Machine-learning estimates, not calculations

When the Cl-Fe pair (Cl_i–Fe_i) in c-Si is calculated with estimated HSE06 hybrid DFT (remark: shallow levels aren't counted), the (2+/+) thermodynamic transition level above the valence band edge is 0.14 eV.
We ran ML-estimated HSE06 hybrid DFT on Hf on In's site next to Y on In's site in bixbyite In2O3 (Ia-3) and found that its association energy (positive means attraction) for n-type limit, EF = Ec is 0.07 eV.
When As migration by the vacancy mechanism in HfO2 (Pca21) (polar orthorhombic, on O's site, paired with a vacancy of O, charge -1) is calculated with ML-HSE06 hybrid DFT, the migration barrier is 3.16 eV.
When the N-Co pair (N_O–Co_i) in baddeleyite (ZrO2) is calculated with ML-HSE06 hybrid DFT, the association energy (positive means attraction) for N_O•• + Co_i•• ⇌ (N_O–Co_i)•••• is -0.23 eV.
When the Ge-Nb pair (Ge_In–Nb_Zn) in InGaZnO4 (#10) (alloy in an ordered configuration) is calculated with estimated HSE06 hybrid DFT (remark: shallow levels aren't counted), the (3+/2+) thermodynamic transition level above the valence band edge is 2.36 eV.
When the B-Bi pair (B_C–Bi_Si) in zincblende SiC is calculated with surrogate HSE06 hybrid DFT, the association energy (positive means attraction) for B_C′ + Bi_Si• ⇌ (B_C–Bi_Si)× is 1.03 eV.
We ran ML-predicted HSE06 hybrid DFT on the Te-Mn pair (Te_N–Mn_i) in wurtzite GaN (remark: shallow levels aren't counted) and found that its (2+/+) thermodynamic transition level above the valence band edge is 1.83 eV.
We ran ML-estimated HSE06 hybrid DFT on the F-Cu pair (F_N–Cu_i) in cubic BN and found that its association energy (positive means attraction) for F_N× + Cu_i• ⇌ (F_N–Cu_i)• is 1.91 eV.
We ran ML-HSE06 hybrid DFT on the C-Cu pair (C_Ge–Cu_i) in α-Ge and found that its association energy (positive means attraction) for C_Ge× + Cu_i• ⇌ (C_Ge–Cu_i)• is 0.03 eV.
We ran ML-r2SCAN meta-GGA on migration of the Sr_Al–Vac_Al pair in wurtzite AlN (net charge -4) and found that its migration barrier is 2.92 eV.
We ran ML-predicted HSE06 hybrid DFT on the Ge-P pair (Ge_Si–P_Si) in α-quartz SiO2 (#154) and found that its association energy (positive means attraction) for neutral pair from neutral constituents is 0.66 eV.
When the C-Sc pair (C_S–Sc_Mo) in 2H-MoS2 is calculated with ML-predicted HSE06 hybrid DFT, the association energy (positive means attraction) for C_S× + Sc_Mo′′ ⇌ (C_S–Sc_Mo)′′ is 0.34 eV.
When the Ga-O pair (Ga_P–O_P) in cubic InP (#216) is calculated with ML-HSE06 hybrid DFT, the association energy (positive means attraction) for neutral pair from neutral constituents is 1.02 eV.
When the Zn-F pair (Zn_Ga–F_i) in zincblende GaP is calculated with surrogate HSE06 hybrid DFT (remark: shallow levels aren't counted), the (0/2-) thermodynamic transition level below the conduction band edge is 1.36 eV.
When diffusion of interstitial Zr in zincblende ZnS (net charge 0) is calculated with surrogate r2SCAN meta-GGA, the migration barrier is 1.29 eV.
When migration of the Te_O–Vac_O pair in θ-Al2O3 (singly positive) is calculated with estimated r2SCAN meta-GGA, the migration barrier is 3.55 eV.
When the La-Cr pair (La_Hf–Cr_i) in ordered Hf0.5Zr0.5O2 (#7) (alloy in an ordered configuration) is calculated with estimated HSE06 hybrid DFT, the association energy (positive means attraction) for La_Hf′ + Cr_i••• ⇌ (La_Hf–Cr_i)•• is 0.74 eV.
When Nb on Y's site next to Sr on Y's site in cubic Y2O3 (Ia-3) is calculated with estimated HSE06 hybrid DFT (remark: shallow levels aren't counted), the acceptor ionization energy (0/-) is 4.43 eV.
We ran ML-estimated HSE06 hybrid DFT on the Al-Nb pair (Al_Zn–Nb_Zn) in B4 ZnO (remark: shallow levels aren't counted) and found that its (4+/3+) thermodynamic transition level below the conduction band edge is 1.37 eV.
When C on B's site next to interstitial O in cubic BAs (F-43m) is calculated with ML-estimated HSE06 hybrid DFT (remark: shallow levels aren't counted), the (0/-) thermodynamic transition level below the conduction band edge is 0.34 eV.
When Sn on Mg's site next to interstitial H in MgO (Fm-3m) is calculated with ML-HSE06 hybrid DFT (remark: shallow levels aren't counted), the acceptor ionization energy (0/-) is 5.22 eV.
When the Ca-Ta pair (Ca_Ga–Ta_Ga) in cubic GaAs is calculated with surrogate HSE06 hybrid DFT, the association energy (positive means attraction) for n-type limit, EF = Ec is 0.08 eV.
We ran surrogate r2SCAN meta-GGA on migration of the Cl_O–Vac_O pair in garnet Y3Al5O12 (singly positive) and found that its migration barrier is 3.8 eV.
When the Mn-K pair (Mn_W–K_i) in 2H-WS2 (#194) is calculated with surrogate HSE06 hybrid DFT, the association energy (positive means attraction) for EF = Ev + Eg/2 is 0.4 eV.
When Cu migration by the interstitial mechanism in TiO2 (P42/mnm) (rutile, charge +3) is calculated with ML-r2SCAN meta-GGA, the migration barrier is 0.47 eV.
We ran estimated HSE06 hybrid DFT on the Lu-Sc pair (Lu_Hf–Sc_Si) in hafnon (HfSiO4) (remark: shallow levels aren't counted) and found that its (+/0) thermodynamic transition level above the valence band edge is 0.32 eV.
When the Ca-P pair (Ca_Ga–P_Ga) in beta-Ga2O3 (#12) is calculated with estimated HSE06 hybrid DFT (remark: shallow levels aren't counted), the (+/-) thermodynamic transition level above the valence band edge is 4.04 eV.
When the Ca-Sc pair (Ca_Si–Sc_Si) in sinoite (Si2N2O) is calculated with ML-predicted HSE06 hybrid DFT, the association energy (positive means attraction) for Ca_Si′′ + Sc_Si′ ⇌ (Ca_Si–Sc_Si)′′′ is -1.26 eV.
When Zr migration by the interstitial mechanism in La2O3 (P-3m1) (hexagonal, charge +2) is calculated with ML-estimated r2SCAN meta-GGA, the migration barrier is 1.59 eV.
When Ge on W's site next to Mo on W's site in 2H-WSe2 (P63/mmc) is calculated with ML-predicted HSE06 hybrid DFT (remark: shallow levels aren't counted), the acceptor ionization energy (0/-) is 0.38 eV.
When W on Al's site next to a vacancy of O in rhombohedral LaAlO3 (R-3c) is calculated with ML-predicted HSE06 hybrid DFT (remark: shallow levels aren't counted), the acceptor ionization energy (0/-) is 4.85 eV.